All results below come from a machine-learned surrogate that estimates what the named method would give; none is a calculation or measurement. Some random noise has been added.

Checked the estimated HSE06 defect-pair binding energy for As on the O sublattice directly beside Mo at an interstitial site in Si2N2O (Cmc21) (remark: all defects neutral) and got about 4.7 eV.
The estimated HSE06 data give the pairing energy (isolated neutral defects minus neutral pair, positive if bound) for HfO2 (Pca21) containing substitutional Mo on the Hf site and one Bi atom in place of a host O atom as nearest neighbours as 1.7 eV.
For an interstitial Pt atom paired with Sc at an interstitial site at nearest-neighbour distance in hexagonal La2O3, we find the estimated HSE06 binding energy (neutral pair relative to its separate neutral parts, positive if bound) to be 1.0 eV.
The estimated HSE06 number for the neutral complex binding energy of monolayer MoSe2 containing substitutional Mn on the Mo site and C on the Se sublattice as nearest neighbours is 1.1 eV.
With exchange and correlation described by estimated HSE06, the binding energy (separated minus paired, all defects neutral) for substitutional P on the S site as a nearest neighbour of one Zr atom in place of a host Mo atom in bulk 2H-MoS2 is about 0.3 eV.
In this work, the pair binding energy (energy of the isolated neutral defects minus that of the neutral pair) for a defect pair in Hf0.5Zr0.5O2 in hafnia's polar orthorhombic form, with Hf and Zr in alternate (001) planes with a single Te atom replacing O next to the H_O substitutional defect at the estimated HSE06 level is -0.11 eV.
Estimated HSE06 binding energy (energy released when two neutral defects form a neutral pair) for Sc2O3 (Ia-3) containing an extra Ta atom between lattice sites and a single Zr interstitial as nearest neighbours: 0.90 eV.
Property: binding energy (drop in energy from two distant neutral defects to one neutral pair); system: Li at an interstitial site and substitutional Cd on the In site side by side in zinc-blende InP; estimated HSE06 value: 1.5 eV.
The table lists the estimated HSE06 neutral-state binding energy for 4H-SiC containing one Ru atom in an interstitial position and substitutional vanadium on the Si site as nearest neighbours as 1.4 eV.
